Estimates, from a fitted model

Columns: ML-estimated lattice constant a [Å]; ML-estimated Young's modulus [GPa]; ML-estimated room-temperature thermal conductivity [W/(cm K)]; ML-estimated bulk modulus [gigapascals]; ML-estimated formation enthalpy [eV/atom]
tetragonal Tb0.25Yb0.75Ge2Ru2 (I4/mmm) is 4.611 140 0.083 136 -0.62
cubic GeNiTa (F-43m) is 4.946 220 0.090 193 -0.43
tetragonal Mo2MnBaO6 (P4_2/nmc) is 5.277 170 0.0282 140 -2.36
BaTi0.37Zr0.63O3 (Pm-3m) is 4.598 260 0.0478 152 -3.58
tetragonal Sr3BN3 (P4/mmm) is 3.839 62 0.0352 69 -1.04
cubic PdTm4I (F-43m) is 10.83 64 0.0287 56 -0.82
rhombohedral PtSr4Se6 (R-3c) is 9.90 58 0.0085 48.0 -1.67
trigonal Pr1.98Dy0.02O3 (P-3m1) is 4.049 130 0.0288 132 -3.76
rhombohedral Pr0.68Y0.32 (R-3m) is 3.908 44 0.092 33.7 -0.07
hexagonal Ca4KSbO7 (P6_3mc) is 7.42 140 0.0213 103 -2.80
tetragonal CoTb2BaS5 (I4/mcm) is 8.00 90 0.0106 68 -1.97
cubic Y1.8Er0.2W2Se7 (Fd-3m) is 10.73 75 0.0147 63 -1.13
trigonal CoReCl6 (P-31c) is 6.42 25 0.0150 16.1 -0.87
cubic palladium triphosphide (Im-3) is 8.24 150 0.095 120 -0.34
tetragonal ZrCeSb (I4/mmm) is 4.353 90 0.053 69 -0.95
Zn3H6PbS2O14 (R-3m) is 8.09 68 0.0154 54 -1.39